Read every value below as a machine-learned estimate of what the stated method would give, not as a calculation or measurement. Some random noise has been added.

Q: What is the ML-estimated r2SCAN bulk-to-interface segregation energy for a single Zr interstitial at the NiB (relaxed from COD 9008947)/Ge(110) interface (remark: an idealized interface)? A: -3.20 eV.
ML-estimated r2SCAN | the NiAl(110)/N-ended ε-Fe2N-type Ta2N(-12-11) stack with C at an areal density of 11.8 nm^-2 between the layers (remark: not checked against measurements) | separation energy per unit area (after relaxation, impurity kept on the side that minimizes the energy) | 1.77 J/m²
Turning to the Al(001)/MgO(001) (rock salt structure) interface after the addition of F impurities at 2.5e14 cm⁻² (remark: this method failed a lab check: a work of adhesion's change between two substrates), the ML-estimated r2SCAN+rVV10 work of separation amounts to about 0.54 J/m².
Within the ML-estimated HSE06 approximation, the neutral complex binding energy for the Zr interstitial immediately neighbouring Pd at an interstitial site in SiO2 takes the value 3.3 eV.
The ML-estimated r2SCAN data give the interface segregation energy (referenced to the dopant inside the semiconductor, negative if the best interface site attracts it) for C at an interstitial site at the interface of Ge(110) with an overlayer of Na (remark: an idealized interface) as -1.8 eV.
Evaluating the interfacial work of separation (both surfaces relaxed, impurity retained by the one that binds it more strongly) for zircon-type YVO4(100) covered first with Ti at a coverage of 0.58 ML and then with Ir(001) (remark: not checked against measurements) with ML-estimated r2SCAN gives 0.82 J/m2.
Question: For the Pd_i defect directly beside an extra O atom between lattice sites in orthorhombic Si2N2O, what is the neutral-pair binding energy (positive when the pair is more stable than its separate neutral parts) in ML-estimated HSE06? Answer: 3.3 eV.
The predicted neutral binding energy (referenced to the two isolated neutral defects, positive if pairing is favoured) for a defect pair in silicon with the Zn interstitial next to interstitial Li, using ML-estimated HSE06, is about 0.9 eV.
Within the ML-estimated r2SCAN approximation, the segregation energy for an interstitial Ru atom at the buried interface of ZrC-covered Si(110) (remark: an idealized interface) takes the value -2.7 eV.
ML-estimated r2SCAN puts the segregation energy (energy change on moving the dopant from inside the semiconductor to its most stable interface site) for an interface between Ni3Ge (Cu3Au type) and Si(110) containing Ge on the Si sublattice (remark: an idealized interface) at 0.3 eV.
The value we adopt for the ML-estimated HSE06 pairing energy (isolated neutral defects minus neutral pair, positive if bound) of the Mn_i defect immediately neighbouring one Ni atom in an interstitial position in bixbyite Sc2O3 is 0.69 eV.
With exchange and correlation described by ML-estimated HSE06, the total association energy (energy released when the vacancy and all dopants come together, all species neutral) for a vacant site bordered by two B and two Sb in substitutional positions in Si is 4.7 eV.
The work of adhesion (energy per area to part the interface into relaxed surfaces, leaving the impurity where the energy is lower) that ML-estimated r2SCAN+rVV10 assigns to Sn(100) on TaN(10-11) (ε-TaN structure) with a sheet density of 5.4e14 C atoms per cm² between them (remark: this method has passed no lab check, and failed one on pairs that react) is 1.2 J/m².
